Output of a DFT surrogate for materials that may not exist.

[ML-r2SCAN meta-GGA] Ca₆Mg₂ScZn₄Ni (P-3m1): interband ε2 (3 eV) = 6.28
[ML-r2SCAN meta-GGA] Ag₃Mg₂Au₄In₂ (P-3m1): interband ε2 (3 eV) = 6.67
[ML-r2SCAN meta-GGA] CaPd₂Rh₃ (P4/mmm): interband ε2 (3 eV) = 11.5
[ML-r2SCAN meta-GGA] BaCa2Bi2O7 (I4/mmm): interband ε2 (3 eV) = 1.37